Surrogate-model predictions

diamond cubic Si (Fd-3m), nearest-neighbor pair of a Li atom at an interstitial site and interstitial C / surrogate HSE06 / binding energy associated with C_i(-1) + Li_i(+1) → C_i–Li_i(0) 1.21 eV
monoclinic ZrO2 (P21/c), Cu on Zr's site next to Hf on Zr's site / ML-HSE06 / binding energy (positive if they attract) (between neutral defects) 0.04 eV
monoclinic HfO2 (P21/c), Ba_Hf-Sr_Hf complex / ML-HSE06 / energy released by the reaction Ba_Hf(-2) + Sr_Hf(-2) → Ba_Hf–Sr_Hf(-4) -0.38 eV
α-Al2O3, substitutional Sn on the Al site directly beside the Ca-on-Al substitution / ML-HSE06 / binding energy (positive if they attract) (Fermi level at the valence band's top) -0.28 eV